Estimates for ideal, clean interfaces

## tetragonal CrO₂ (101) on face-centered cubic Ag (110)
surrogate r2SCAN+rVV10 results
work of separation: 1.61 J/m²

## rhombohedral KPrO₂ (0001) on cubic GeTe (111)
surrogate r2SCAN+rVV10 results
work of separation: 0.48 J/m²

## R-3m B6P(10-11) on F-43m GaSb(110)
surrogate r2SCAN+rVV10 results
work of separation: 2.12 J/m²

## hexagonal ZrNi₃ (10-10) on fcc Au (111)
surrogate r2SCAN+rVV10 results
work of separation: 3.33 J/m²

## hexagonal Ni₃N (10-11) on hexagonal Sc₂O₂S (0001)
surrogate r2SCAN+rVV10 results
remark: this method failed a lab check: work of separation
work of separation: 1.65 J/m²

## cubic SrS (100) on tetragonal BaS₃ (100)
surrogate r2SCAN+rVV10 results
work of separation: 0.44 J/m²

## L12 Ni₃Si (100) on 1T-PtTe₂ (0001)
surrogate r2SCAN+rVV10 results
work of separation: 2.36 J/m²

## Pnma SrRuO3(010) on I-4 Zr3Te(100)
surrogate r2SCAN+rVV10 results
work of separation: 4.87 J/m²

## CuPd (110)/CrB-type VB (101)
surrogate r2SCAN+rVV10 results
remark: this method has passed no lab check, and failed one on pairs that react
work of separation: 3.79 J/m²

## Ir(001) on Na2O(110) (antifluorite structure)
surrogate r2SCAN+rVV10 results
remark: this method failed a lab check: a work of adhesion's change between two substrates
work of separation: 1.72 J/m²

## Fm-3m HfN(100) on Fd-3m LiGa(100)
surrogate r2SCAN+rVV10 results
work of separation: 1.99 J/m²

## orthorhombic GeSe (100) on rhombohedral Th₃N₄ (0001)
surrogate r2SCAN+rVV10 results
work of separation: 0.69 J/m²

## B2 VTc (111) on hexagonal WSe₂ (0001)
surrogate r2SCAN+rVV10 results
remark: this method failed a lab check: work of separation
work of separation: 1.2 J/m²

## hexagonal Sr (0001) on orthorhombic Ag₃Sn (001)
surrogate r2SCAN+rVV10 results
work of separation: 1.61 J/m²

## I-42d AgInTe2(110) on R-3m KLaS2(10-14)
surrogate r2SCAN+rVV10 results
work of separation: 0.43 J/m²

## tetragonal Mo₃B₂ (201) on tetragonal ThOTe (001)
surrogate r2SCAN+rVV10 results
remark: this method failed a lab check: work of separation
work of separation: 0.92 J/m²

## CrB-type TaB (001) on orthorhombic Mg₂SiO₄ (100)
surrogate r2SCAN+rVV10 results
remark: this method failed a lab check: work of separation
work of separation: 1.71 J/m²

## La (001)/calcium hexaboride-type YB₆ (111)
surrogate r2SCAN+rVV10 results
remark: this method has passed no lab check, and failed one on pairs that react
work of separation: 2.14 J/m²

## RuAl (110)/B-terminated aluminium diboride-type MgB₂ (0001)
surrogate r2SCAN+rVV10 results
remark: this method has passed no lab check, and failed one on pairs that react
work of separation: 5.13 J/m²

## Cmcm CaAg(001) on I4/mmm Y2BiO2(001)
surrogate r2SCAN+rVV10 results
work of separation: 1.8 J/m²

## rhombohedral RbHoSe₂ (10-14) on cubic Li₂Se (110)
surrogate r2SCAN+rVV10 results
work of separation: 0.56 J/m²

## tetragonal XeF₂ (101) on cation-ordered rock-salt Li₃NbO₄ (110)
surrogate r2SCAN+rVV10 results
work of separation: 0.7 J/m²

## Ag(001) on Nb2O5(100) (B-type pentoxide structure)
surrogate r2SCAN+rVV10 results
remark: this method failed a lab check: a work of adhesion's change between two substrates
work of separation: 0.87 J/m²

## cubic ScPt₃ (111) on hexagonal BaAg₅ (0001)
surrogate r2SCAN+rVV10 results
work of separation: 2.69 J/m²